Learned estimates of DFT results (not calculations).

Within ML-r2SCAN, the (101) surface of Ca5Ni3 in P4/ncc is found to have a work function of 2.75 eV.
Within ML-r2SCAN, Ca2PdH4 in Pnma is found to have a bulk modulus of 54 GPa.
Within ML-r²SCAN+rVV10 with HSE06 band edges, P42/nmc HgI2(001) on Pca21 HfO2(110) is found to have a valence offset (film less substrate) of 0.70 eV.
monolayer PtS2 contacted by Sn(101) was studied in ML-r²SCAN+rVV10, where its unrelaxed work of separation equals 0.48 J/m².